Surrogate-model predictions

When the CsCl-type SmRh(100)/orthorhombic Ag3Sn(001) interface is calculated with ML-predicted r2SCAN+rVV10, the work of separation is 2.82 J/m².
We ran ML-predicted r2SCAN+rVV10 on the tetragonal CuMnAs(100)/rhombohedral Sb(01-15) interface and found that its work of separation is 1.21 J/m².
We ran ML-predicted r2SCAN+rVV10 on Fm-3m NbN(100) on Fm-3m ErAs(100) and found that its work of separation is 1.5 J/m².
We ran ML-predicted r2SCAN+rVV10 on Fm-3m ZrB12(111) on P63/mmc V2AlC(0001) and found that its work of separation is 7.87 J/m².
When Im-3m Mo(111) on Cmcm InVO4(010) is calculated with ML-predicted r2SCAN+rVV10 (remark: this method failed a lab check: work of separation), the work of separation is 2.07 J/m².
We ran ML-predicted r2SCAN+rVV10 on the orthorhombic SrSnO3(001)/half-Heusler YPtSb(110) interface and found that its work of separation is 2.01 J/m².
When the tetragonal Ba2CaWO6(110)/tetragonal PrSF(001) interface is calculated with ML-predicted r2SCAN+rVV10, the work of separation is 0.8 J/m².
We ran ML-predicted r2SCAN+rVV10 on the rock-salt ThP(100)/cubic CsPbF3(100) interface (remark: this method failed a lab check: work of separation) and found that its work of separation is 1 J/m².
We ran ML-predicted r2SCAN+rVV10 on the trigonal SnS2(0001)/tetragonal PbF4(001) interface and found that its work of separation is 0.25 J/m².
We ran ML-predicted r2SCAN+rVV10 on Fm-3m NdTe(100) on Fm-3m ThN(111) and found that its work of separation is 1.68 J/m².
We ran ML-predicted r2SCAN+rVV10 on the tetragonal HfH2(101)/C15 YNi2(110) interface and found that its work of separation is 3.04 J/m².
We ran ML-predicted r2SCAN+rVV10 on Zr(0001) on Ti-ended Ti5Si3(0001) (Mn5Si3 structure) (remark: this method has passed no lab check, and failed one on pairs that react) and found that its work of separation is 3.3 J/m².
We ran ML-predicted r2SCAN+rVV10 on the tetragonal CoPt(001)/L12 VIr3(111) interface and found that its work of separation is 4.99 J/m².
We ran ML-predicted r2SCAN+rVV10 on the cubic FeNi3(100)/monoclinic Nb2Se(001) interface and found that its work of separation is 2.55 J/m².
We ran ML-predicted r2SCAN+rVV10 on the orthorhombic Cu2SnTe3(101)/rhombohedral MgPSe3(0001) interface (remark: this method failed a lab check: work of separation) and found that its work of separation is 0.26 J/m².
We ran ML-predicted r2SCAN+rVV10 on P63/mcm Hf5Si3(10-10) on Ia-3 Y2O3(110) (remark: this method failed a lab check: work of separation) and found that its work of separation is 2.1 J/m².
When the cubic FeNi3(111)/hexagonal K3As(0001) interface is calculated with ML-predicted r2SCAN+rVV10 (remark: this method failed a lab check: work of separation), the work of separation is 0.8 J/m².
When Pbam Ru5Si3(110) on F-43m BP(110) is calculated with ML-predicted r2SCAN+rVV10 (remark: this method failed a lab check: work of separation), the work of separation is 3 J/m².
We ran ML-predicted r2SCAN+rVV10 on P-6m2 NbN(10-10) on P63/mmc CuScO2(11-20) (remark: this method failed a lab check: work of separation) and found that its work of separation is 0.97 J/m².
When Fm-3m Ag(100) on I4/mcm SrS2(112) is calculated with ML-predicted r2SCAN+rVV10 (remark: this method failed a lab check: work of separation), the work of separation is 0.94 J/m².
We ran ML-predicted r2SCAN+rVV10 on Cmcm Sr2Ta2O7(010) on P-4m2 AlInAs2(100) [zincblende (110)] and found that its work of separation is 1.17 J/m².
When the cubic LaRu2(111)/tetragonal Mo5Si3(101) interface is calculated with ML-predicted r2SCAN+rVV10, the work of separation is 3.38 J/m².
When the tetragonal AgTaF6(001)/tetragonal BaS3(001) interface is calculated with ML-predicted r2SCAN+rVV10, the work of separation is 0.41 J/m².
We ran ML-predicted r2SCAN+rVV10 on Pm-3m NdCd(110) on Pm-3m LuMg(110) and found that its work of separation is 2.22 J/m².